ML-r2SCAN+rVV10 gives the orthorhombic AgCu$_2$PS$_4$(010)/monoclinic BiVO$_4$(110) interface, lattice match 2 (remark: this method failed a lab check) a work of separation of 0.38 J/m².
ML-r2SCAN+rVV10 with HSE06 band edges gives Se on the Zn site in Zn$_2$GeSe$_4$ [I-4] (in the growth that favours it most) (remark: further charges may be stable) a formation energy with Fermi level in mid gap of 1.54 eV.